## Pd with La in solid solution (500 K)
ML-r²SCAN results
GB segregation free energy: -0.97 eV

## Cu with Ge in solid solution (500 K)
ML-r²SCAN results
GB segregation free energy: -0.39 eV

## Ni with Hg in solid solution (650 K)
ML-r²SCAN results
GB segregation free energy: -0.80 eV

## Au with Cd in solid solution (600 K)
ML-r²SCAN results
GB segregation free energy: -0.23 eV

## Al with Sc in solid solution (550 K)
ML-r²SCAN results
GB segregation free energy: -0.38 eV

## Ti with Ba in solid solution (700 K)
ML-r²SCAN results
GB segregation free energy: -0.60 eV

## Ba in Pt at 800 K
ML-r²SCAN results
GB segregation free energy: -1.92 eV

## Mo with Zr in solid solution (600 K)
ML-r²SCAN results
GB segregation free energy: -0.62 eV

## Hg in Ag at 850 K
ML-r²SCAN results
GB segregation free energy: -0.12 eV

## I in Al at 450 K
ML-r²SCAN results
GB segregation free energy: -1.81 eV

## Ir with I in solid solution (750 K)
ML-r²SCAN results
GB segregation free energy: -1.77 eV

## Cu with Mg in solid solution (750 K)
ML-r²SCAN results
GB segregation free energy: -0.45 eV